Estimated by a model fitted to DFT

ML-r2SCAN+rVV10 gives tetragonal Pt2Si(101)/face-centered cubic Rh(111) a work of separation of 3.4 J/m².
ML-r2SCAN+rVV10 predicts that orthorhombic FeAl3Si2(001)/cubic TmAu(111) has a work of separation of 3 J/m².
ML-r2SCAN+rVV10 gives cubic Rb2Te(111)/β-Zr2N2S(0001) a work of separation of 0.4 J/m².
ML-r2SCAN+rVV10 gives P-3m1 Ti2O(10-10) on P63/mmc Cd(10-11) a work of separation of 3 J/m².
ML-r2SCAN+rVV10 predicts that Fd-3m ZrMo2(110) on I-4 ZnGa2Se4(100) (remark: this method failed a lab check: work of separation) has a work of separation of 2.3 J/m².
ML-r2SCAN+rVV10 predicts that Pn-3m SiC2N4(110) on Fm-3m PbTe(110) has a work of separation of 0.4 J/m².
ML-r2SCAN+rVV10 gives R-3m PdCoO2(01-15) on Pm-3m Pd3Sn(100) a work of separation of 2.6 J/m².
ML-r2SCAN+rVV10 predicts that hexagonal TaSi2(10-11)/trigonal BeF2(10-10) (remark: this method failed a lab check: work of separation) has a work of separation of 0.7 J/m².